# Neural-network predictions for possibly hypothetical materials

Na2OsF7 [Pnna] | ML-DFT-r2SCAN | hole mass: 25.9 m_e
Ra2PtTe [P4/mmm] | ML-r2SCAN+rVV10 | hole mass: 0.54 m_e
RbSc3O5 [Pnma] | ML-DFT-r2SCAN | hole mass: 4.8 m_e
Sr12Sb4AsPN2 [P-1] | ML-DFT-r2SCAN | hole mass: 0.92 m_e
C14H4N2O8Pb2 [P222] | ML-r2SCAN+rVV10 | hole mass: 3.3 m_e
Tl2HgBr8 [C2/m] | ML-r2SCAN+rVV10 | hole mass: 2.02 m_e
NaAg2AsCl6 [P-1] | ML-r2SCAN+rVV10 | hole mass: 3.4 m_e
TlCu2Br2Cl [Cmcm] | ML-r2SCAN+rVV10 | hole mass: 4.3 m_e
Zr8SbO16F7 [C2/m] | ML-DFT-r2SCAN | hole mass: 3.20 m_e
CrPdTeS6 [C2] | ML-r2SCAN+U | hole mass: 1.80 m_e
Li2GeO3 [C2/m] | ML-DFT-r2SCAN | hole mass: 2.82 m_e
PuWO5 [P222_1] | ML-r2SCAN+U | hole mass: 5.3 m_e
Ca2Mg3Al6Si3O20 [C2] | ML-DFT-r2SCAN | hole mass: 9.6 m_e
Ba4Ac6Ga3Te2N13 [C2/m] | ML-r2SCAN+rVV10 | hole mass: 1.46 m_e
SrLiZnAsRu2O8 [P-1] | ML-DFT-r2SCAN | hole mass: 6.4 m_e
LiSr3NbO6 [R-3c] | ML-DFT-r2SCAN | hole mass: 3.7 m_e
CaCrSi4O10 [P4/ncc] | ML-r2SCAN+U+rVV10 | hole mass: 26.1 m_e
Gd2Zr2O7 [Fd-3m] | ML-DFT-r2SCAN | hole mass: 1.51 m_e
CsNaO [P4/nmm] | ML-DFT-r2SCAN | hole mass: 3.5 m_e
Ca2SnO4 [Pbam] | ML-DFT-r2SCAN | hole mass: 3.15 m_e
TlKSe3 [Cmc2_1] | ML-r2SCAN+rVV10 | hole mass: 0.96 m_e
Ge6H9N5O4 [Pnma] | ML-r2SCAN+rVV10 | hole mass: 2.82 m_e
PaHTeS [R3m] | ML-r2SCAN+rVV10 | hole mass: 1.14 m_e
CsCl3 [Pnma] | an ML model of a calculation of effective masses (r2SCAN on HSE06's structure, without spin-orbit coupling) | mean hole mass: 6.6 mₑ